Estimates, from a fitted model

# ML-estimated volume per atom [Å³]
Sr2ZnSn2S6O = 24.6
NiGd2ZnO5 = 11.95
AlH7WO8 = 9.33
CsSc0.25Fe0.75CrF6 = 15.53
Sr4Ta14O23 = 12.66
B6Sn2Ir21 = 13.03
CsTe4BrO6 = 20.3
SmYP2 = 23.2
AgKTe = 30.5
DyAl4Co0.1Pt0.9 = 17.74
Na2CdO2 = 13.96
Al1.9Fe0.1CoO4 = 9.60
Li6Mo5O27W3 = 12.28
Zr2Al0.9Ga0.1C = 17.01
Cs3SiO3(NLi2) = 18.50
Ama2 EuInHgS4 = 24.3
Dy2Li21Ga6 = 18.32
Ag2C5SeNCl2F5 = 16.38
LuW0.99Cr0.01O4Cl = 17.00
Mn5Ru2Pb3O16 = 11.87
GdRu2O2 = 13.31
Pnma Ag2ZnI4 = 35.1
Y7Lu4Si6 = 24.0
Rb2MnCr4S8 = 20.5